Estimates for ideal, clean interfaces

hexagonal Nb₅N₆(0001)/hexagonal CoSn(0001) by estimated r2SCAN+rVV10 => work per unit area to separate the interface into two free surfaces 2.99 J/m2
Fd-3m ZrW2(111) on Fm-3m Ag(100) by estimated r2SCAN+rVV10 => work per unit area to separate the interface into two free surfaces 3.18 J/m2